Compound  Space group  System  Theory  Remark  Result
Zr<sub>2</sub>RbSbSe<sub>6</sub>  P-31m, No. 162  -  ML-r2SCAN meta-GGA  -  incompressibility 20 GPa
TiMo<sub>4</sub>Fe<sub>8</sub>  C2/m, No. 12  -  ML-r2SCAN meta-GGA  -  modulus of rigidity (G) 81 GPa
MgNi2(NO4)2  P21/c  -  ML-HSE06 hybrid DFT  -  high-frequency dielectric constant 2.9
ZnCu<sub>4</sub>Li  Im-3m, No. 229  -  ML-r2SCAN meta-GGA  -  modulus of rigidity (G) 39 GPa
Rh<sub>2</sub>CdCaCs<sub>2</sub>Br<sub>12</sub>  P312, No. 149  -  ML-r²SCAN+rVV10  -  predicted electronic band gap 1.9 eV
HoBa<sub>2</sub>SbO<sub>6</sub>  Fm-3m, No. 225  -  ML-r²SCAN+rVV10  -  incompressibility 153 GPa
Si<sub>2</sub>Ni<sub>24</sub>Ge<sub>3</sub>Au<sub>3</sub>  P-3m1, No. 164  -  ML-r2SCAN meta-GGA  -  plasma energy ħω_p 3.1 eV
Fm-3m CaSe(100) on Pbcn Mo2C(111)  -  -  ML-r²SCAN+rVV10  this method failed a lab check  separation work 1.6 J/m^2
chalcopyrite BeGeAs<sub>2</sub>  -  Al<sub>Ge</sub>  an ML model of the study of a defect (r²SCAN, against HSE06's band edges)  further charges may be stable  defect formation energy at mid-gap under the most favorable growth conditions -0.2 eV
AlIn<sub>4</sub>AgTe<sub>8</sub>  P-42m, No. 111  -  ML-r²SCAN+rVV10  -  E<sub>form</sub> -0.4 eV/atom
MoCaF<sub>6</sub>  R-3, No. 148  -  ML-r2SCAN meta-GGA  -  incompressibility 12 GPa
non-crystalline Ge<sub>0.57</sub>Sr<sub>0.43</sub>O<sub>1.283</sub>N<sub>0.192</sub>  -  -  ML-HSE06 hybrid DFT  a learned potential made the glass  predicted electronic band gap taking tail states into account 3.9 eV
AgAlO2  Pna21  Si on Al's site  ML-HSE06 hybrid DFT  further charges may be stable  charge-state transition level (+1/0) referenced to the VBM 2.4 eV
EuSeP  P4/nmm, No. 129  -  ML-PBEsol with spin–orbit coupling  -  bulk resistivity at room temperature 43 μΩ·cm
RuMgCa<sub>2</sub>O<sub>6</sub>  R-3, No. 148  -  ML-r2SCAN meta-GGA  without LO-TO splitting  highest phonon wavenumber at q = 0 (without LO–TO splitting) 762 cm-1
ordered CdTe<sub>0.25</sub>S<sub>0.75</sub> (211) surface  P-43m, No. 215  from the bulk band edges  ML-r2SCAN meta-GGA  -  ionization potential (IP) 6.1 eV